Machine-learning estimates, not calculations

We ran surrogate r²SCAN+rVV10 on RbLaS2 (10-14) (R-3m) covered by LuMg (110) (Pm-3m) (remark: this method failed a lab check: work of separation) and found that its work per unit area to separate the interface into two free surfaces is 0.77 J/m2. When Im-3m Li(100) on Fddd InOF(011) is calculated with surrogate r²SCAN+rVV10 (remark: this method failed a lab check: work of separation), the work per unit area to separate the interface into two free surfaces is 2.68 J/m2.